Estimates, from a fitted model

ML-estimated a-axis length [Å]
rubidium nickel hydride RbNiH3 [Pm-3m, #221], 4.08
Rh1.08Ge0.92B0.08 [P2_13, #198], 7.3
Rb2CdGeTe4 [I-42m], 9.0